Neural-network predictions for known or invented materials

[ML-r2SCAN] GaLaGe2 (Cmcm, No. 63): bulk elastic modulus = 70 GPa
[ML-r2SCAN] Zn3Ge5Re4O6N10 (Cm, No. 8): bulk elastic modulus = 237 GPa
[ML-r2SCAN+U] WNiLaNaO6 (P21/m, No. 11): bulk elastic modulus = 144 GPa
[ML-r2SCAN] Sn2InAs2 (P2/m, No. 10): bulk elastic modulus = 52 GPa